Estimated by a model fitted to DFT

formula  symmetry  system  method  binding energy of the complex formed via Ti_Si(-1) + Ti_Si(0) → Ti_Si–Ti_Si(-1) [eV]
4H-SiC  P63mc  complex of Ti at a Si site and Ti replacing a Si atom  surrogate HSE06  0.28